Predictions of a model fitted to DFT for known or invented materials (not simulated directly)

Co/Ge(111) contact
functional: ML-r2SCAN with HSE06 band edges
remark: this method failed a lab check
n-SBH: 0.62 eV

Ba2CdSeO6 in C2/c, (100) surface
functional: ML-r2SCAN meta-GGA
E_vac − E_VBM: 5.01 eV

GaNb4S8 in R3m, rhombohedral
functional: ML-HSE06 hybrid DFT
predicted band gap Eg: 0.35 eV

Ga2P2Sr in P6_3/mmc, hexagonal
functional: ML-r2SCAN+rVV10
rigidity modulus: 51 GPa